Estimated by a model fitted to DFT

According to ML-HSE06, Ag on Zr's site next to F on O's site in monoclinic ZrO2 (remark: shallow levels aren't counted) has a +2/+1 charge-state transition energy above the VBM of 0.17 eV. According to estimated HSE06, Li on Zn's site next to interstitial Mn in wurtzite ZnO (remark: shallow levels aren't counted) has a (+3/+2) level measured from the valence band maximum of 0.63 eV. At the ML-HSE06 level, one Li atom in an interstitial position in the first coordination shell of one As atom in place of a host O atom in monoclinic HfO2 (remark: shallow levels aren't counted) shows a position of the +8/+6 level above the VBM of 0.77 eV. According to ML-HSE06, the P_Al-Cu_i pair in α-Al2O3 (remark: shallow levels aren't counted) has a transition level above valence band (+5/+4) of 0.02 eV. According to ML-HSE06, the In_Hf substitutional defect with an interstitial O atom as its nearest neighbour in Hf0.5Zr0.5O2 in hafnia's polar orthorhombic form, with Hf and Zr in alternate (001) planes (remark: shallow levels aren't counted) has a transition level above valence band (+1/-1) of 1.22 eV. According to ML-HSE06, Be in place of one Zn atom next to a Sn_Zn substitution in zinc-blende ZnSe (remark: shallow levels aren't counted) has a +2/0 ionization level above the VBM of 1.55 eV. According to ML-predicted HSE06, the nearest-neighbour pair of the Ni interstitial and one Na atom in an interstitial position in ZrSiO4 (I41/amd) (remark: shallow levels aren't counted) has a thermodynamic charge transition level (0/-1) from the valence band of 5.85 eV. At the estimated HSE06 level, F on C's site next to S on C's site in 4H-SiC (remark: shallow levels aren't counted) shows a ε(0/-1) − E_V of 3.08 eV. At the ML-predicted HSE06 level, a nearest-neighbor pair of a H_i interstitial and carbon on the germanium site in quartz-type GeO2 (remark: shallow levels aren't counted) shows a position of the +1/-1 level above the VBM of 4.52 eV. At the ML-estimated HSE06 level, Cl at an O site paired with Y at a La site in hexagonal La2O3 (remark: shallow levels aren't counted) shows a transition level for +3/+1 relative to the VBM of 0.58 eV. According to ML-predicted HSE06, the 1NN complex of a single Br atom replacing O with a single F interstitial in anatase TiO2 (remark: shallow levels aren't counted) has a +2/0 level, VBM-referenced of 1.28 eV. At the ML-predicted HSE06 level, a single W atom replacing Ga and C on the As sublattice side by side in zinc-blende GaAs (remark: shallow levels aren't counted) shows a +2/+1 charge-state transition energy above the VBM of 0.46 eV. According to ML-HSE06, Zr at a site normally held by B directly beside a vacancy on the N sublattice in bulk hexagonal BN (remark: shallow levels aren't counted) has a ε(+2/+1) − E_V of 1.15 eV. According to ML-predicted HSE06, the O_N-Ta_Si complex in β-Si3N4 (remark: shallow levels aren't counted) has a ε(-2/-4) above the valence band maximum of 5.63 eV. At the ML-HSE06 level, a nearest-neighbor pair of tin substituting for aluminum and iron in place of one aluminum atom in zinc-blende AlAs (remark: shallow levels aren't counted) shows an energy of the +1/0 transition above the valence band top of 0.68 eV. According to ML-hybrid DFT (HSE06), Ag on C's site next to vanadium (V, which isn't a vacancy) on C's site in C (Fd-3m) (remark: shallow levels aren't counted) has a transition level above valence band (-1/-2) of 3.94 eV. According to ML-predicted HSE06, a nearest-neighbor pair of Sr in place of one Ga atom and O on the N site in wurtzite GaN (remark: shallow levels aren't counted) has a transition level above valence band (+1/0) of 0.23 eV. At the ML-predicted HSE06 level, a complex of B substituting for Ce and a Sc atom occupying a Ce site in ceria (CeO2) (remark: shallow levels aren't counted) shows a ε(+1/0) referenced to the valence band edge of 0.96 eV.